ML estimates for known or invented materials (not calculations):

| Formula | Space group | Functional | Predicted E$_{g}$ [eV] |
|---|---|---|---|
| SrMoON$_{2}$ | P$\bar{1}$, no. 2 | ML-HSE | 2.08 |
| NaAlSe$_{2}$ | I4/mcm, no. 140 | ML-DD-RSH-CAM | 4.06 |
| CeCd(PO4)2 | I-4m2 | ML-HSE | 3.00 |
| SiPSe | C2 | ML-HSE | 2.46 |
| NaAgZn$_{3}$O$_{4}$ | P$\bar{1}$, no. 2 | ML-DD-RSH-CAM | 3.15 |
| La$_{5}$Sc$_{11}$AlGa$_{13}$Ir$_{4}$ | Cm, no. 8 | ML-HSE | 0.00 |
| Li$_{3}$Mg$_{2}$ZnAs$_{3}$ | Imm2, no. 44 | ML-DD-RSH-CAM with spin-orbit coupling | 1.88 |
| Hf3Mg4CO12 | P1 | ML-HSE | 6.20 |
| Ba3Cr2O8 | C2/c | ML-HSE | 2.24 |
| CsYCuBr$_{6}$ | P1, no. 1 | ML-HSE | 1.95 |
| CeCuSiTeS2 | P21/c | ML-DD-r²SCANH with spin-orbit coupling | 1.74 |
| ZrTi$_{2}$Te$_{6}$ | P1, no. 1 | ML-HSE | 0.00 |
| SrPdTe | C2/m, no. 12 | ML-HSE | 0.39 |
| cesium dibromoiodate(I) | Pnma, no. 62 | ML-HSE | 3.20 |
| ThAs6Se6S2 | P-43m | ML-HSE | 1.20 |
| SrPdS$_{2}$ | I4$_{1}$/amd, no. 141 | ML-G0W0@HSE06 with spin-orbit coupling | 2.04 |
| MgAl2SnO6 | R3 | ML-HSE | 5.41 |
| AuAsTe | P-1 | ML-HSE | 0.00 |
| silver metaniobate | R$\bar{3}$c, no. 167 | ML-GW (G0W0@HSE06) | 3.17 |
| TlNpH$_{2}$Br$_{8}$ | P$\bar{1}$, no. 2 | ML-HSE | 1.70 |
| Ba$_{3}$In$_{2}$WO$_{9}$ | Immm, no. 71 | ML-HSE | 3.98 |
| Be$_{3}$AgGe$_{9}$P$_{17}$ | P1, no. 1 | ML-HSE | 0.94 |
| Zn$_{2}$InAl$_{3}$Se$_{8}$ | C2, no. 5 | ML-GW (G0W0@HSE06) | 3.31 |
| Ca(OH)2 | P21/c | ML-HSE | 6.48 |